Approximate values: calculated results with some random noise added.

The short answer is that the approximate HSE06 binding energy (positive if they attract) (between neutral defects) for a defect pair of substitutional As and H at an interstitial site (As_C–H_i) in cubic diamond (carbon) is 2.66 eV.
Our approximate r2SCAN estimate of the energy relative to the main interface site (in place of Si, in the second atomic layer of Si) for C incorporated on Ge or Si sites at the boundary between the Si0.5Ge0.5 layer and the underlying Si(001) (1.69×10¹⁴/cm²) (remark: the alloy is an ordered stand-in) is 0.0 eV.
For a system consisting of Nb3Ga2 on H-terminated diamond(001) (remark: this method failed its lab check), the approximate r2SCAN with HSE06 band edges electron barrier is about 4.63 eV.
For interstitial Al (Al_i) diffusion in titanium(IV) oxide (P42/mnm, tetragonal, rutile, q=+3), the migration barrier (along [0 0 1]) expected from approximate r2SCAN is about 0.4 eV.
Next is a defect pair of C substituting for N and O substituting for N (CN–ON) in hexagonal boron nitride, where approximate HSE06 puts the binding energy (positive if they attract) (between neutral defects) at 3.58 eV.
For a system consisting of the interface of Al0.1875Ga0.8125As0.8125P0.1875 with ZnSe on a (110) Ge substrate (remark: this method failed a lab check: barrier for electrons), the approximate HSE06 + spin-orbit coupling electron barrier from the first layer into the second is about 0.09 eV.
Approximate r2SCAN+rVV10 with HSE06 band edges puts the hole barrier from the lower sheet into the upper for a MoSSe/Mo0.75W0.25Te2 van der Waals heterostructure (remark: this method failed a lab check: barrier for holes) at about 0.3 eV.
Approximate r2SCAN+rVV10 with HSE06 band edges | rhombohedral GeTe (11-20) on MgTe2O5 (001) | conduction offset (film less substrate) | about -2.22 eV
Approximate HSE06 | N on O's site next to N on O's site in MgO (Fm-3m) | metastable transition level below conduction band (0/-1) | 4.53 eV
Density functional theory with approximate r2SCAN puts the vacancy formation energy for diffusion of the Ru_Pt-v_Pt complex in platinum (Fm-3m, cubic, fcc) (remark: The final single points moved r2SCAN's barrier by -0.27 eV, so it depends on the k-points, or on which electronic state a run finds) at 0.7 eV.
The table lists the approximate r2SCAN+rVV10 with HSE06 band edges conduction offset (film less substrate) for InSb (110) on CaCrO4 (100) as 0.3 eV.
The approximate r2SCAN+rVV10 with HSE06 band edges prediction for the hole barrier from the lower sheet into the upper of PtSeTe on HfNI (remark: this method failed a lab check: barrier for holes) is -0.5 eV.
With the approximate r2SCAN functional, the segregation energy (from the interior of InP) for N in place of As or P at the interface of In0.5Al0.5As on InP(001) (0.72×10¹⁴ per cm²) works out to -0.36 eV.
The approximate r2SCAN with hybrid band edges value of the hole barrier for a-Mg0.5Si0.5O0.91N0.39/GaN (remark: a learned potential made the glass) is about 0.21 eV.
Estimated hole barrier from the lower sheet into the upper for a BiOCl/HfNCl van der Waals heterostructure (remark: this method failed a lab check: barrier for holes) (approximate r2SCAN+rVV10 with HSE06 band edges): 1.35 eV.
The approximate r2SCAN prediction for the partition energy (inside In0.5Ga0.5As less inside InP) of substitutional Be on the Ga or In site at the In0.5Ga0.5As/InP(001) heterointerface (1.43×10¹⁴/cm²) is about -0.31 eV.
Based on approximate r2SCAN, the lowest energy found relative to the nearest pair (charge +1, 4.51 Å apart) for a defect pair of Sc substituting for Ce and a missing O atom (ScCe–VO) in ceria (ceric oxide) is estimated at 0.5 eV.
At the approximate HSE06 level, the metastable transition level below conduction band (+5/+4) for Nb on Hf's site next to S on O's site in monoclinic HfO2 (P21/c) (remark: a level of Nb_Hf–S_O may be missing) is 3.7 eV.
